Surrogate-model predictions

{"formula": "film of Zr5Te4(100) on Ir2P(110)", "xc": "ML-r2SCAN+rVV10", "work of separation [J/m²]": 1.68}
{"formula": "film of Pr(0001) on LiPd(0001)", "xc": "ML-r2SCAN+rVV10", "work of separation [J/m²]": 2.98}